Estimates, from a fitted model

For each compound: ML-estimated linear thermal expansion coefficient [ppm/K]; ML-estimated thermal conductivity [W/mK]; ML-estimated bulk modulus [GPa]
F6N5 is 42.8 1.74 6.2
GaTiC2Fe2 (P63/mmc, no. 194) is 10.3 8.1 189
Ti0.97Zr0.03C is 8.1 40.2 240
AgCrS4Zr is 8.8 1.06 76
BaRh2O4 is 8.2 4.47 125
Pr3YbSi3Se12 is 10.9 0.83 47.9
Rb3Li(MoO4)2 is 32.8 1.38 26.0
CrBiTeS6 is 12.8 1.22 35.7
Er2Ti2Se7 is 14.0 0.82 60
CdSc2O4 is 7.0 7.2 171
Al3Ga5NiGeS15 is 9.2 1.98 45.5
Sn2CPt is 9.3 15.6 119
SrCr2Si2O8 is 7.6 3.18 102
TmSbO4 is 6.9 5.5 166
Ca3B2(SiO4)3 is 7.6 4.58 139
Ca0.009Mg0.02Mn0.97O3SiZn0.001 is 9.6 2.83 105
Na0.99Fe0.75Ni0.25O2 is 11.4 4.82 125
HgN2Sr2 (C2/m) is 14.4 2.93 62
RbFeW2S8 is 17.2 2.07 21.2
Gd4In6O15 is 8.3 5.7 158
Hf0.6Ta0.4C0.94 (Fm-3m, no. 225) is 7.2 32.6 280
Ti2AlC0.68Ge0.32 is 8.6 31.0 131
Mn3In2O6 is 8.0 6.8 155
NaCdPSe4 is 16.8 0.95 24.5